# Output of a DFT surrogate for materials that may not exist (not simulated directly)

With an ML model of a dielectric-dependent hybrid + SOC, we obtain for a β-Al₀.₂₅Ga₁.₇₅O₃/β-Al₀.₂₅In₀.₅Ga₁.₂₅O₃ heterostructure, pseudomorphic on β-Al₀.₅Ga₁.₅O₃(001) (remark: this method failed a lab check) a conduction band discontinuity ΔEc (positive if higher in β-Al₀.₂₅In₀.₅Ga₁.₂₅O₃) of -0.4 eV.

Calculations on a β-Al₀.₇₅Ga₁.₂₅O₃/β-Al₁.₅Ga₀.₅O₃ heterostructure, pseudomorphic on β-Al₀.₇₅In₀.₂₅GaO₃(010) with an ML model of a dielectric-dependent hybrid + SOC (remark: this method failed a lab check) yield a conduction band discontinuity ΔEc (positive if higher in β-Al₁.₅Ga₀.₅O₃) of 0.7 eV.

With an ML model of a dielectric-dependent hybrid + SOC, we obtain for a K₀.₅Na₀.₅Ta₀.₂₅Nb₀.₇₅O₃/PbTiO₃ heterostructure, pseudomorphic on Sr₀.₅Pb₀.₅HfO₃(001) (remark: this method failed a lab check) a conduction band discontinuity ΔEc (positive if higher in PbTiO₃) of 0.2 eV.

With an ML model of a dielectric-dependent hybrid + SOC, we obtain for a SrZr₀.₅Ti₀.₅O₃/PbZrO₃ heterostructure, pseudomorphic on SrHfO₃(001) (remark: this method failed a lab check) a conduction band discontinuity ΔEc (positive if higher in PbZrO₃) of -0.1 eV.

Calculations on a SrTiO₃/Sr₀.₅Pb₀.₅Hf₀.₅Ti₀.₅O₃ heterostructure, pseudomorphic on SrTiO₃(001) with an ML model of a dielectric-dependent hybrid + SOC (remark: this method failed a lab check) yield a conduction band discontinuity ΔEc (positive if higher in Sr₀.₅Pb₀.₅Hf₀.₅Ti₀.₅O₃) of 0.6 eV.

With an ML model of a dielectric-dependent hybrid + SOC, we obtain for a K₀.₅Na₀.₅Nb₀.₅Sb₀.₅O₃/KTaO₃ heterostructure, pseudomorphic on La₀.₅Y₀.₅ScO₃(001) (remark: this method failed a lab check) a conduction band discontinuity ΔEc (positive if higher in KTaO₃) of -0.5 eV.

Calculations on a BaZr₀.₅Sn₀.₅O₃/SrZrO₃ heterostructure, pseudomorphic on K₀.₅Na₀.₅TaO₃(001) with an ML model of a dielectric-dependent hybrid + SOC (remark: this method failed a lab check) yield a conduction band discontinuity ΔEc (positive if higher in SrZrO₃) of -0.8 eV.

Calculations on NaSbO3/SrSnO3 on LaAlO3(001) with an ML model of a dielectric-dependent hybrid + SOC (remark: this method failed a lab check) yield a conduction band discontinuity ΔEc (positive if higher in SrSnO₃) of 1.2 eV.